Machine-learning estimates, not calculations

[estimated HSE06] wurtzite GaN, substitutional Na on the Ga site in the first coordination shell of H at an interstitial site (remark: shallow levels aren't counted): energy of the 0/-1 transition above the valence band top = 0.65 eV
[ML-predicted HSE06] SiGe, ordered as zinc blende (the real alloy is random), F on Ge's site next to Pd on Ge's site (remark: shallow levels aren't counted): energy of the -1/-2 transition above the valence band top = 1.08 eV